LaGaO3/BaTiO3 on BaSnO3(001) by an ML model of a dielectric-dependent hybrid + spin-orbit coupling (remark: this method failed a lab check) -> conduction band discontinuity ΔE_c (positive if higher in BaTiO3) -1.78 eV
CaSnO3/SrHfO3, strained to Ba0.5Ca0.5TiO3 (001) by an ML model of a dielectric-dependent hybrid + spin-orbit coupling (remark: this method failed a lab check) -> conduction band discontinuity ΔE_c (positive if higher in SrHfO3) 1.63 eV
β-Ga0.75Al1.25O3/β-Ga1.25Al0.75O3, strained to β-Al1.25In0.5Ga0.25O3 (001) by an ML model of a dielectric-dependent hybrid + spin-orbit coupling (remark: this method failed a lab check) -> conduction band discontinuity ΔE_c (positive if higher in β-Al0.75Ga1.25O3) -0.47 eV
β-Al0.25In0.5Ga1.25O3/β-In0.25Al0.75GaO3, strained to β-Al1.5Ga0.5O3 (010) by an ML model of a dielectric-dependent hybrid + spin-orbit coupling (remark: this method failed a lab check) -> conduction band discontinuity ΔE_c (positive if higher in β-Al0.75In0.25GaO3) 0.93 eV
β-Al0.75Ga1.25O3/β-AlGaO3 on β-Al1.25In0.25Ga0.5O3(001) by an ML model of a dielectric-dependent hybrid + spin-orbit coupling (remark: this method failed a lab check) -> conduction band discontinuity ΔE_c (positive if higher in β-AlGaO3) 0.28 eV
AgTaO3/LaAlO3, strained to LSAT (001) by an ML model of a dielectric-dependent hybrid + spin-orbit coupling (remark: this method failed a lab check) -> conduction band discontinuity ΔE_c (positive if higher in LaAlO3) 1.64 eV
Y0.5La0.5GaO3/LaSc0.75Al0.25O3, strained to BaTiO3 (001) by an ML model of a dielectric-dependent hybrid + spin-orbit coupling (remark: this method failed a lab check) -> conduction band discontinuity ΔE_c (positive if higher in LaAl0.25Sc0.75O3) 0.74 eV
β-Ga1.5In0.5O3/β-Al1.25In0.25Ga0.5O3, strained to β-Ga2O3 (010) by an ML model of a dielectric-dependent hybrid + spin-orbit coupling (remark: this method failed a lab check) -> conduction band discontinuity ΔE_c (positive if higher in β-Al1.25In0.25Ga0.5O3) 1.26 eV
NaTa0.5Sb0.5O3/Ca0.5Pb0.5ZrO3 on Ba0.5Pb0.5Zr0.25Sn0.75O3(001) by an ML model of a dielectric-dependent hybrid + spin-orbit coupling (remark: this method failed a lab check) -> conduction band discontinuity ΔE_c (positive if higher in Ca0.5Pb0.5ZrO3) 1.08 eV
K0.5Na0.5Ta0.75Nb0.25O3/AgNbO3, strained to Ba0.5Pb0.5GeO3 (001) by an ML model of a dielectric-dependent hybrid + spin-orbit coupling (remark: this method failed a lab check) -> conduction band discontinuity ΔE_c (positive if higher in AgNbO3) -0.51 eV
β-Al1.25In0.5Ga0.25O3/β-Al1.25In0.25Ga0.5O3 on β-AlIn0.5Ga0.5O3(010) by an ML model of a dielectric-dependent hybrid + spin-orbit coupling (remark: this method failed a lab check) -> conduction band discontinuity ΔE_c (positive if higher in β-Al1.25In0.25Ga0.5O3) 0.31 eV
AgTaO3/NaNbO3 on LSAT(001) by an ML model of a dielectric-dependent hybrid + spin-orbit coupling (remark: this method failed a lab check) -> conduction band discontinuity ΔE_c (positive if higher in NaNbO3) -0.48 eV